Machine-learning estimates for materials that may not exist (not calculations).

When hexagonal La(0001) with a cubic CoGa(110) overlayer is calculated with ML-r2SCAN+rVV10 (remark: this method failed a lab check), the interface separation energy is 2.85 J/m2.
When I4/mcm CuAl2(110) on P42/mnm HgH2(110) is calculated with ML-r2SCAN+rVV10 (remark: this method failed a lab check), the interface separation energy is 1.58 J/m2.
We ran ML-r2SCAN+rVV10 on rhombohedral Bi(0001) with a tetragonal AgLaOS(102) overlayer (remark: this method failed a lab check) and found that its interface separation energy is 0.54 J/m2.
We ran ML-r2SCAN+rVV10 on Fm-3m Co2FeSi(111) on Fm-3m CeO2(111) (remark: this method failed a lab check) and found that its interface separation energy is 2.40 J/m2.
We ran ML-r2SCAN+rVV10 on cubic BaSnO3(100) with a tetragonal CuAl2(101) overlayer (remark: this method failed a lab check) and found that its interface separation energy is 2.29 J/m2.
We ran ML-r2SCAN+rVV10 on cubic AlAs(100) with an orthorhombic RbO(001) overlayer (remark: this method failed a lab check) and found that its interface separation energy is 0.35 J/m2.
When Pm-3m Ca3SnO(110) on I23 Bi12SiO20(110) is calculated with ML-r2SCAN+rVV10 (remark: this method failed a lab check), the interface separation energy is 1.79 J/m2.
We ran ML-r2SCAN+rVV10 on monoclinic Ca3WO6(10-1) with a hexagonal CrSi2(10-10) overlayer, fit 2 (remark: this method failed a lab check) and found that its interface separation energy is 2.10 J/m2.